* boron in aluminum at 450 K: ML-DFT-r2SCAN free energy of solute segregation to grain boundaries -0.86 eV